ML-r²SCAN predicts that the Te–Ni antisite pair in Ni₃Te (space group P4₂/nbc, No. 133) (charge: 0) has an energy to exchange two nearby atoms of 2.9 eV.
ML-r²SCAN predicts that the Ni–V antisite pair in Ni₃V₂Si (space group R3̄m, No. 166) (charge: 0) has an energy to exchange two nearby atoms of 1.1 eV.
ML-r²SCAN+rVV10 gives the Ag–Si antisite pair in CdAg₂SiTe₄ (space group P3, No. 143) (charge: 0) an energy to exchange two nearby atoms of 1.7 eV.
ML-r²SCAN gives the C–Cu antisite pair in Cu₂H₂₄C₂₀N₁₀O₇ (space group P2₁/m, No. 11) (charge: 0) an energy to exchange two nearby atoms of 3.1 eV.
ML-r²SCAN gives the Al–Cu antisite pair in Al₈Cu₄Ti (space group I4/mmm, No. 139) (charge: 0) an energy to exchange two nearby atoms of 0.5 eV.
ML-r²SCAN predicts that the Pt–In antisite pair in In₄Pt (space group P3₁21, No. 152) (charge: 0) has an energy to exchange two nearby atoms of 1.7 eV.
ML-r²SCAN predicts that the Te–Y antisite pair in Y₆Te₅Se (space group C2/m, No. 12) (charge: 0) has an energy to exchange two nearby atoms of 5.8 eV.
ML-r²SCAN+rVV10 predicts that the Sn–La antisite pair in Sn₃Zr₂LaSb₆ (space group C222₁, No. 20) (charge: 0) has an energy to exchange two nearby atoms of 1.4 eV.
ML-r²SCAN gives the Ga–Ta antisite pair in CaGaTa₂ (space group P6₃/mmc, No. 194) (charge: 0) an energy to exchange two nearby atoms of 1.3 eV.
ML-r²SCAN predicts that the Cr–V antisite pair in V₂CrO₄ (space group C2/m, No. 12) (charge: 0) has an energy to exchange two nearby atoms of 0.5 eV.
ML-r²SCAN gives Ti and Sb on each other's sites in Ti5SiSb2 (space group Pnma) (charge: 0) an energy to exchange two nearby atoms of 2.6 eV.
ML-r²SCAN predicts that the Gd–Sn antisite pair in pyrochlore gadolinium stannate (charge: 0) has an energy to exchange two nearby atoms of 3.1 eV.
ML-r²SCAN gives the Sb–Pr antisite pair in Fe₁₃Pr₆Sb (space group I4/mcm, No. 140) (charge: 0) an energy to exchange two nearby atoms of 1.8 eV.
ML-r²SCAN+U gives the Co–Ru antisite pair in RuCoCa₃O₆ (space group C2/c, No. 15) (charge: 0) an energy to exchange two nearby atoms of 1.5 eV.
ML-r²SCAN+U predicts that the K–Mn antisite pair in MnKFr₂F₆ (space group I4/mmm, No. 139) (charge: 0) has an energy to exchange two nearby atoms of 2.7 eV.
ML-r²SCAN+U gives the Os–Ba antisite pair in WOs₄Mn₃Ba₈O₂₄ (space group Pm3̄m, No. 221) (charge: 0) an energy to exchange two nearby atoms of 5.8 eV.
ML-r²SCAN predicts that the Ca–Ge antisite pair in CaGe₂Te₅ (space group Pbam, No. 55) (charge: 0) has an energy to exchange two nearby atoms of 1.0 eV.
ML-r²SCAN predicts that S and Hf on each other's sites in Hf2O3S (space group R3m) (charge: 0) has an energy to exchange two nearby atoms of 10.1 eV.
ML-r²SCAN gives the Y–Si antisite pair in Y₂SiS (space group Cmcm, No. 63) (charge: 0) an energy to exchange two nearby atoms of 5.9 eV.
ML-r²SCAN gives the Ag–Ta antisite pair in TaAg₃Se₃Te (space group R3m, No. 160) (charge: 0) an energy to exchange two nearby atoms of 3.3 eV.
ML-r²SCAN+rVV10 predicts that the N–O antisite pair in C₁₄H₈Cu₂N₆O (space group C2/c, No. 15) (charge: 0) has an energy to exchange two nearby atoms of 0.0 eV.
ML-r²SCAN gives the Cu–La antisite pair in lanthanum copper oxysulfide (space group P4/nmm, No. 129) (charge: 0) an energy to exchange two nearby atoms of 6.7 eV.
ML-r²SCAN predicts that the Ga–Pd antisite pair in GaPd₆La₂ (space group P3̄m1, No. 164) (charge: 0) has an energy to exchange two nearby atoms of 1.0 eV.
ML-r²SCAN gives Ga and Al on each other's sites in Ca2LaAlGa4 (space group P4mm) (charge: 0) an energy to exchange two nearby atoms of 0.0 eV.
ML-r²SCAN predicts that the Zn–S antisite pair in BeZn₇Hg₈S₁₆ (space group P1, No. 1) (charge: 0) has an energy to exchange two nearby atoms of 3.5 eV.
ML-r²SCAN gives the Ni–Ga antisite pair in Ga₆PtNi (space group C2/m, No. 12) (charge: 0) an energy to exchange two nearby atoms of 1.0 eV.
ML-r²SCAN gives the Fe–Rh antisite pair in RhNi₄Fe (space group Amm2, No. 38) (charge: 0) an energy to exchange two nearby atoms of -0.1 eV.
ML-r²SCAN+rVV10 gives the La–Sb antisite pair in La₅Ca₃Sr₂Si₈Sb₁₂ (space group Pm, No. 6) (charge: 0) an energy to exchange two nearby atoms of 2.1 eV.
ML-r²SCAN+rVV10 predicts that the Li–P antisite pair in HoLi₃P₂ (space group P3̄m1, No. 164) (charge: 0) has an energy to exchange two nearby atoms of 3.6 eV.
ML-r²SCAN gives the P–Fe antisite pair in Fe₅BeP₃ (space group Cmcm, No. 63) (charge: 0) an energy to exchange two nearby atoms of 3.2 eV.
ML-r²SCAN predicts that the Ga–Zr antisite pair in AlGaZr (space group Pnma, No. 62) (charge: 0) has an energy to exchange two nearby atoms of 3.1 eV.
ML-r²SCAN gives the Pt–Mn antisite pair in Pt₃MnO₆ (space group Cmmm, No. 65) (charge: 0) an energy to exchange two nearby atoms of 1.7 eV.